Estimated by a model fitted to DFT

When P4/mmm MnGa(001) on P213 CoSi(100) is calculated with surrogate r2SCAN+rVV10, the work of separation W$_{sep}$ is 3.62 J/m^2.

When Pm$\bar{3}$m ScAl$_3$(100)/C2 Ni$_5$Ge$_3$(100) is calculated with surrogate r2SCAN+rVV10, the work of separation W$_{sep}$ is 3.68 J/m^2.

When P63/mmc Nb4AlC3(0001) on Pm-3m VIr3(100) is calculated with surrogate r2SCAN+rVV10, the work of separation W$_{sep}$ is 6.23 J/m^2.

When Fm-3m Pd(111) on Pm-3m LaPb3(111) is calculated with surrogate r2SCAN+rVV10, the work of separation W$_{sep}$ is 2.98 J/m^2.

We ran surrogate r2SCAN+rVV10 on Pm$\bar{3}$n W(111)/Pnma PtSi(100) and found that its work of separation W$_{sep}$ is 5.37 J/m^2.

When Fd$\bar{3}$m LaPt$_2$(100)/F$\bar{4}$3m GaP(110) is calculated with surrogate r2SCAN+rVV10 (remark: this method failed a lab check: work of separation), the work of separation W$_{sep}$ is 1.92 J/m^2.

We ran surrogate r2SCAN+rVV10 on F$\bar{4}$3m InP(110)/P$\bar{4}$m2 AlInAs$_2$(112) [zincblende (110)] and found that its work of separation W$_{sep}$ is 1.68 J/m^2.

We ran surrogate r2SCAN+rVV10 on C2/m Pt$_3$Si(11$\bar{1}$)/Pm$\bar{3}$m LaSn$_3$(110) and found that its work of separation W$_{sep}$ is 2.51 J/m^2.

When I4$_1$/amd Zr$_9$S$_2$(101)/R$\bar{3}$m Sr$_2$NBr(10$\bar{1}$4) is calculated with surrogate r2SCAN+rVV10 (remark: this method failed a lab check: work of separation), the work of separation W$_{sep}$ is 1.49 J/m^2.

When P2/c YTaO$_4$(001)/P2$_1$3 RuSi(100) is calculated with surrogate r2SCAN+rVV10, the work of separation W$_{sep}$ is 1.28 J/m^2.

We ran surrogate r2SCAN+rVV10 on R$\bar{3}$m Bi(01$\bar{1}$2)/F$\bar{4}$3m GaP(110) (remark: this method failed a lab check: work of separation) and found that its work of separation W$_{sep}$ is 0.71 J/m^2.

When P42/nmc Nb4O5(201) on Fm-3m Ag(111) is calculated with surrogate r2SCAN+rVV10, the work of separation W$_{sep}$ is 1.34 J/m^2.